- monoclinic bismuth diselenide (space group C2/m), N<sub>Se</sub> center: ML-r2SCAN+rVV10 with HSE06 band edges (remark: further charges may be stable) (+/0) donor level above the valence band 0.20 eV
- monoclinic Co1 La2 O6 W1 (space group P2<sub>1</sub>/c): ML-r2SCAN+U and HSE06 ε<sub>s</sub> 23.5
- rhombohedral arsenic (space group R-3m), isolated Ga impurity: ML-r2SCAN+rVV10 dissolution energy from the elemental solute 0.13 eV
- Bi(0001)–TiS<sub>3</sub> monolayer interface: ML-r2SCAN+rVV10 work of adhesion W<sub>adh</sub> for rigid separation 0.35 J/m²
- In<sub>23.5</sub>Sn<sub>10.1</sub>Zr<sub>3.7</sub>O<sub>62.8</sub> glass: ML-r2SCAN+rVV10 (remark: a learned potential made the glass) Young's modulus E 115 GPa
- Ba<sub>0.5</sub>Pb<sub>0.5</sub>ZrO<sub>3</sub>/LaScO<sub>3</sub> heterostructure grown on Sr<sub>0.5</sub>Pb<sub>0.5</sub>Hf<sub>0.75</sub>Sn<sub>0.25</sub>O<sub>3</sub>(001): an ML model of a dielectric-dependent hybrid + SOC (remark: this method failed a lab check) band offset VBM(Ba<sub>0.5</sub>Pb<sub>0.5</sub>ZrO<sub>3</sub>) − VBM(LaScO<sub>3</sub>) 0.51 eV
- Fdd2 Y3Ge5(010) on P63/mmc Mg(0001): ML-r2SCAN+rVV10 (remark: this method failed a lab check) separation work 1.29 J/m²
- orthorhombic Ba4 O10 Sn3 (space group Fmm2), V<sub>O</sub> center, in the growth regime where the defect forms most readily: ML-r2SCAN with HSE06 band edges (remark: further charges may be stable) formation energy (E<sub>F</sub> = E<sub>g</sub>/2) -0.77 eV
- tetragonal As4 Ge1 Si1 Zn2 (space group I-4), migration of the zinc interstitial, ion charge: 2, path: the easiest: ML-r2SCAN on a learned potential's paths E<sub>mig</sub> 0.44 eV
- trigonal Ag1 B1 K3 Mg4 S9 Se3 Y3 (space group P3): ML-DFT (r2SCAN) shear modulus of elasticity 22.6 GPa
- InAsSb glass (atomic ratio In:As:Sb = 44:4:52): ML-r2SCAN+rVV10 (remark: a learned potential made the glass) mass density 6.47 g/cm3
- NH4CrF4 (space group P42/mbc), F migration by the vacancy mechanism, charge: -1, path: the easiest: ML-HSE06 on a learned potential's paths E<sub>mig</sub> 0.54 eV
- monoclinic Ag1 Al1 Se5 Y2 (space group P2<sub>1</sub>/c): ML-DFT (r2SCAN) estimated band-gap energy 1.79 eV
- tetragonal Ni4 Rh2 Zr1 (space group I4/mmm): ML-DFT (r2SCAN) plasma frequency ω<sub>p</sub> 3.89 eV
- cubic Al1 Ca26 O27 (space group Fm-3m): ML-r2SCAN0 E<sub>form</sub> -3.15 eV/atom
- InGaSb<sub>2</sub> covered by a-SrO: ML-r2SCAN with hybrid band edges (remark: a learned potential made the glass; this method failed a lab check) conduction-band offset ΔE<sub>c</sub> (SrO minus InGaSb<sub>2</sub>) 1.93 eV
- orthorhombic In1 Li1 Sn1 Te4 (space group I2<sub>1</sub>2<sub>1</sub>2<sub>1</sub>), (101) facet: ML-DFT (r2SCAN) γ<sub>surf</sub> 0.29 J/m²
- Mo8Se8S7O (space group Pbcm): ML-r2SCAN and r2SCAN+rVV10 ε<sub>s</sub> 12.0
- orthorhombic Ni1 Sn10 Te9 (space group Cmmm), neutral V<sub>Te</sub> center, in the tellurium-rich limit: ML-DFT (r2SCAN) ΔE<sub>f</sub> 1.67 eV
- AlN/InN on GaN(0001): ML-HSE06 + SOC (remark: this method failed a lab check) band offset CBM(InN) − CBM(AlN) -1.58 eV
- Cd3SiO5 (space group P4/nmm), Zn on Cd's site: ML-DD-RSH-CAM (remark: further charges may be stable) acceptor ionization energy (0/-) 4.21 eV
- triclinic Ca2 Mn1 O8 Sb2 (space group P-1): ML-r2SCAN+U and HSE06 ε<sub>∞</sub> 3.42
- MgSSe (18.75% Se)/InGaP (75% In) heterostructure grown on AlAs<sub>0.875</sub>Sb<sub>0.125</sub>(001): ML-HSE06 + SOC (remark: this method failed a lab check) band offset VBM(MgS<sub>0.8125</sub>Se<sub>0.1875</sub>) − VBM(In<sub>0.75</sub>Ga<sub>0.25</sub>P) -1.81 eV
- KSrCu2Sb2 (space group P-3m1), (01-14) surface: ML-r2SCAN+rVV10 γ<sub>surf</sub> 0.71 J/m²